Machine-learning estimates, not calculations

Task: estimate the ML-predicted HSE06 hybrid DFT result for interstitial Ru diffusion in monoclinic HfO2 in P21/c (+4 charge state).
Answer: migration barrier 3.22 eV

Q: What does ML-predicted HSE06 hybrid DFT give for Zn on Si's site next to a vacancy of Si in 4H-SiC in P63mc?
A: The Eb for p-type limit, EF = Ev (energy released on pairing) is 0.96 eV.